| crystal | space group | method | result |
|---|---|---|---|
| (010) ZrCuIn<sub>2</sub> surface | Cmcm | ML-RPBE | RPBE adsorption energy of CO -0.84 eV |
| (011) Y<sub>3</sub>Hf<sub>6</sub>Sn<sub>4</sub>Au<sub>12</sub>I<sub>8</sub> surface | Immm | an ML model of the study of adsorption in HSE06+D4 (starting from r²SCAN's structures) | HSE06-D4 adsorption energy of CO -1.08 eV |